At the ML-r2SCAN level, a neutral V_Al center in intermetallic IrAl3 [P6_3/mmc, hexagonal] (Al-rich conditions) shows a ΔE_f of 0.68 eV. At the ML-r2SCAN with hybrid band edges level, amorphous Ga0.9Ba0.1O1.05N0.26 on GaN (remark: a learned potential made the glass; this method failed a lab check) shows a band offset CBM(Ga0.9Ba0.1O1.05N0.26) − CBM(GaN) of 0.44 eV.